Surrogate-model predictions

With ML-HSE06, we obtain for a-Ge₀.₅₆Mg₀.₄₄OxNy (N/(N+O) = 0.11) (remark: a learned potential made the glass) a predicted bandgap energy with band tails included of 3.96 eV.